Estimates for ideal, clean interfaces

Within surrogate r²SCAN+rVV10, C2/m Ga2O3(100) on I-42d MgSiAs2(001) is found to have a W_sep of 0.53 J/m².

GaO2H(100)/Bi2Te2Se(0001) was studied in surrogate r²SCAN+rVV10, where its W_sep equals 0.23 J/m².

Within surrogate r²SCAN+rVV10, Nb2C(01−12) (anti-CdI2 structure) covered by Pd(001) (remark: this method has passed no lab check, and failed one on pairs that react) is found to have a W_sep of 4.17 J/m².

P63/mmc Cd(0001) on Cmcm HfTe5(021) was studied in surrogate r²SCAN+rVV10, where its W_sep equals 0.4 J/m².